These calculated values have been blurred a little, so none is exact

According to approximate r2SCAN, F_i(-1) in polar orthorhombic HfO2 has a migration barrier (along [1 0 0]) of 0.41 eV.
According to approximate HSE06, Hf occupying one Al site as a nearest neighbour of Hf substituting for Al in α-Al2O3 (remark: some electrons of Hf_Al–Hf_Al(-3) may be the host's own; some electrons of Hf_Al(-2) may be the host's own) has a complex binding energy with E_F at the conduction band's bottom of 1.8 eV.